# Learned estimates of DFT results for possibly hypothetical materials (not simulated directly)

## Na5Y3B2S10 (Pc)
ML-HSE06+D3 results
estimated VBM–CBM gap: 3.26 eV